Calculated results with some random noise added

approximate r2SCAN gives diffusion of interstitial Ga in tetragonal strontium titanium oxide (I4/mcm) (+3 charge state) a three-dimensional migration energy of 0.02 eV. approximate HSE06 gives diffusion of interstitial Sn in hexagonal boron nitride (P63/mmc) (+2 charge state) an Em in the (0 0 1) plane of 0.14 eV.